Surrogate-model predictions

ML-HSE run on alpha-aluminum(III) oxide, nearest-neighbor Sn_Al–Na_Al pair (remark: shallow levels aren't counted) finished: transition level above valence band (-1/-3) = 6.63 eV
estimated HSE run on hafnium(IV) oxide (Pca21), nearest-neighbor Sr_Hf–Lu_Hf pair (remark: shallow levels aren't counted) finished: transition level above valence band (0/-1) = 0.89 eV
estimated HSE run on α-quartz silicon(IV) oxide, nearest-neighbor Mg_Si–K_Si pair (remark: shallow levels aren't counted) finished: transition level above valence band (-3/-5) = 5.32 eV
ML-HSE run on 4H-carborundum, nearest-neighbor V_C–Pd_C pair (remark: shallow levels aren't counted) finished: transition level above valence band (-1/-2) = 2.68 eV
ML-estimated HSE run on elemental silicon, nearest-neighbor In_Si–Be_Si pair (remark: shallow levels aren't counted) finished: transition level above valence band (-1/-2) = 0.58 eV
estimated HSE run on zinc blende SiGe, nearest-neighbor V_Si–Ge_Si pair, ordered alloy phase (remark: shallow levels aren't counted) finished: transition level above valence band (0/-1) = 0.43 eV
ML-estimated HSE run on hexagonal lanthanum sesquioxide (P-3m1), nearest-neighbor N_O–B_La pair (remark: shallow levels aren't counted) finished: transition level above valence band (+7/+5) = 0.59 eV
ML-predicted HSE run on wurtzite AlN (P63mc), Mn on Al's site next to a vacancy of N (remark: shallow levels aren't counted) finished: transition level above valence band (0/-1) = 4.34 eV
surrogate HSE run on HfZrO4 (Pc), vacancy of Zr next to interstitial N, an ordered alloy (remark: shallow levels aren't counted) finished: transition level above valence band (-3/-5) = 3.84 eV
ML-HSE run on C-type yttrium sesquioxide, nearest-neighbor Sn_Y–Ca_Y pair (remark: shallow levels aren't counted) finished: transition level above valence band (+1/0) = 0.56 eV
ML-HSE run on rutile tin(IV) oxide (P42/mnm), nearest-neighbor Li_Sn–Cl_O pair (remark: shallow levels aren't counted) finished: transition level above valence band (-1/-2) = 1.69 eV
estimated HSE run on monoclinic ZrO2 (P21/c), Ca on Zr's site next to Mn on Zr's site (remark: shallow levels aren't counted) finished: transition level above valence band (+1/0) = 0.92 eV
surrogate HSE run on diamond (carbon), nearest-neighbor N_i–F_i pair (remark: shallow levels aren't counted) finished: transition level above valence band (-1/-2) = 4.3 eV
estimated HSE run on CaF2 (Fm-3m), Re on Ca's site next to a vacancy of F (remark: shallow levels aren't counted) finished: transition level above valence band (+3/+2) = 3.91 eV
ML-predicted HSE run on zircon-type hafnium(IV) silicate, nearest-neighbor V_Hf–Na_Si pair (remark: shallow levels aren't counted) finished: transition level above valence band (+1/0) = 1.43 eV
ML-estimated HSE run on rutile germanium(IV) oxide (P42/mnm), nearest-neighbor La_Ge–La_Ge pair (remark: shallow levels aren't counted) finished: transition level above valence band (+2/+1) = 0.32 eV
surrogate HSE run on gallium(III) antimonide, nearest-neighbor Cl_i–S_Sb pair (remark: shallow levels aren't counted) finished: transition level above valence band (+2/0) = 0.17 eV
ML-predicted HSE run on gallium mononitride, nearest-neighbor F_i–Sn_Ga pair (remark: shallow levels aren't counted) finished: transition level above valence band (+2/0) = 0.12 eV
ML-predicted HSE run on h-BN (P63/mmc), Mg on B's site next to interstitial Cu (remark: shallow levels aren't counted) finished: transition level above valence band (0/-2) = 5.34 eV
ML-estimated HSE run on InGaZnO4 (P2/m), As on In's site next to Be on Ga's site, an ordered alloy (remark: shallow levels aren't counted) finished: transition level above valence band (+1/-1) = 2.8 eV
estimated HSE run on cubic boron monoarsenide, nearest-neighbor C_i–Li_B pair (remark: shallow levels aren't counted) finished: transition level above valence band (+2/0) = 0.06 eV